Surrogate-model predictions

ML-predicted HSE06 run on quartz-type GeO2, Al_Ge–La_Ge (remark: shallow levels aren't counted) finished: charge-state transition level (+/2+) referenced to the VBM = 0.55 eV